Calculated results with some random noise added

monoclinic HfO2 in P21/c, nearest-neighbor pair of Si substituting for Hf and a C atom occupying an O site by approximate HSE06 (remark: C_O–Si_Hf(+6) has rearranged away from the named sites; C_O–Si_Hf(+6) may not be converged) => +6/+4 level, VBM-referenced 1.84 eV